Estimates for ideal, clean interfaces

P63/mmc Ti(10-10) on Pbcn FeAl3Si2(110) was studied in ML-estimated r2SCAN+rVV10, where its ideal work of separation (W$_{sep}$) equals 4 J/m².

Within ML-estimated r2SCAN+rVV10, Fm-3m TaC(100) on Immm Na2PtO2(010) (remark: this method failed a lab check: work of separation) is found to have an ideal work of separation (W$_{sep}$) of 1.5 J/m².